The numbers that follow are not calculations or measurements: all are machine-learned estimates of what the specified method would give. Some random noise has been added.

For a system consisting of Cl on Ge's site next to interstitial Pd in diamond-cubic Ge (Fd-3m), the ML-predicted HSE binding energy (isolated defects minus complex) for neutral defects is about 1.8 eV.
For the Nb$_{i}$–In$_{Si}$ center in Si (silicon), the ML-predicted HSE binding energy (neutral defects, positive means attraction) is about 1.6 eV.
In this work, the binding energy (positive if they attract) (between neutral defects) for the (Ti$_\text{i}$–Cr$_\text{i}$) defect complex in germanium at the ML-predicted HSE level is 1.79 eV.
For the stepwise interstitial binding energy of the complex formed when an interstitial H atom joins a vacancy whose nearest neighbours include four Ge in diamond cubic Si (Fd-3m) (remark: all defects neutral), ML-predicted HSE yields 1.70 eV.
The table lists the ML-predicted HSE binding energy (positive if they attract) (between neutral defects) for interstitial Cl next to interstitial Ru in diamond-cubic Ge (Fd-3m) as 0.5 eV.
Based on ML-predicted HSE, the pairing energy (neutral pair from neutral constituents, isolated defects minus complex) for Y on Si's site next to interstitial Mn in diamond cubic Si (Fd-3m) is estimated at 2.1 eV.
Density functional theory with ML-predicted HSE puts the binding energy (positive if they attract) (between neutral defects) for a P substitutional paired with a Pt interstitial defect (P_Ge–Pt_i) in diamond-cubic Ge at 0.7 eV.
Here the pair binding energy (> 0 is attractive) for neutral defects for a Be_Si-Ni_Ge pair in zinc-blende Si0.5Ge0.5 (ordered arrangement of the alloy atoms) is given by ML-predicted HSE as about -0.2 eV.
System: Zn on Si's site next to Zr on Si's site in zinc-blende SiGe (F-43m, an ordered alloy); functional: ML-predicted HSE; binding energy (positive if they attract) (between neutral defects): about 0.4 eV.
Q: What is the ML-predicted HSE binding energy E<sub>b</sub> (neutral defects, energy cost of separating the pair) for O on Ge's site next to interstitial Co in zinc-blende SiGe (F-43m, an ordered alloy)? A: 2.2 eV.
Within ML-predicted HSE, the pair binding energy for neutral pair from neutral constituents (energy cost of separating the pair) for a substitutional S impurity adjacent to a substitutional Hf impurity (S(Ge)–Hf(Ge)) in diamond-cubic Ge comes to 2.20 eV.
At the ML-predicted HSE level, the binding energy for neutral defects (positive means attraction) for a Be$_{\mathrm{Ge}}$-W$_{\mathrm{i}}$ pair in diamond-cubic germanium is about 1.9 eV.
Estimated pairing energy for neutral pair from neutral constituents (energy released on pairing) for a Ni-on-Ge substitution next to a Sb-on-Ge substitution (Ni(Ge)–Sb(Ge)) in zinc-blende SiGe (F-43m, compositionally ordered alloy) (ML-predicted HSE): 1.04 eV.
Q: What is the ML-predicted HSE interstitial detachment energy (cost of moving the added interstitial far from the cluster, all species neutral) for the complex formed when a single Pt interstitial joins the vacancy-centred In4V cluster in α-germanium? A: about 1.44 eV.
The ML-predicted HSE number for the total binding energy (energy released on assembling the neutral cluster from isolated neutral defects) of a complex of one vacancy and one N and two C on adjoining lattice sites in diamond cubic Si (Fd-3m) is 3.3 eV.
